Surrogate-model predictions for materials that may not exist.

Cd₁₂Te₉P₂S₆ in I4₁/a, no. 88
functional: ML-r2SCAN+rVV10
Debye characteristic temperature from the first moment of the phonon spectrum: 265 K

CsAgFeF₆ in Pnma, no. 62
functional: ML-r2SCAN+U
Debye characteristic temperature from the first moment of the phonon spectrum: 433 K

FrRbV6O16 in P-1
functional: ML-r2SCAN meta-GGA
Debye characteristic temperature from the first moment of the phonon spectrum: 746 K

Ba7SiB6PtO20 in C2
functional: ML-r2SCAN meta-GGA
Debye characteristic temperature from the first moment of the phonon spectrum: 883 K

Mg4SnGe in R-3m
functional: ML-r2SCAN meta-GGA
Debye characteristic temperature from the first moment of the phonon spectrum: 343 K

KNpF6 in R-3m
functional: ML-r2SCAN+U
Debye characteristic temperature from the first moment of the phonon spectrum: 439 K

Ba₂SnMo₂O₉ in Pmna, no. 53
functional: ML-r2SCAN meta-GGA
Debye characteristic temperature from the first moment of the phonon spectrum: 622 K

Ba₃Fe₂O₅Br₂ in I4/mmm, no. 139
functional: ML-r2SCAN+U+rVV10
Debye characteristic temperature from the first moment of the phonon spectrum: 446 K

PrSi₂Rh₃ in F4̄3m, no. 216
functional: ML-r2SCAN meta-GGA
Debye characteristic temperature from the first moment of the phonon spectrum: 386 K

FeCuSb in P4/nmm, no. 129
functional: ML-r2SCAN meta-GGA
Debye characteristic temperature from the first moment of the phonon spectrum: 282 K

Ca(OH)2 in Pnma
functional: ML-r2SCAN meta-GGA
Debye characteristic temperature from the first moment of the phonon spectrum: 1619 K

double perovskite barium dysprosium niobate
functional: ML-r2SCAN+U
Debye characteristic temperature from the first moment of the phonon spectrum: 529 K

Hg3SrS4 in Cmmm
functional: ML-r2SCAN+rVV10
Debye characteristic temperature from the first moment of the phonon spectrum: 271 K

Ta₃Al₄Cu₂Au₁₃ in R3̄m, no. 166
functional: ML-r2SCAN meta-GGA
Debye characteristic temperature from the first moment of the phonon spectrum: 250 K

Sr₃CaCoO₆ in C2/c, no. 15
functional: ML-r2SCAN+U
Debye characteristic temperature from the first moment of the phonon spectrum: 581 K

BaAl2Ga3Ir in Amm2
functional: ML-r2SCAN meta-GGA
Debye characteristic temperature from the first moment of the phonon spectrum: 315 K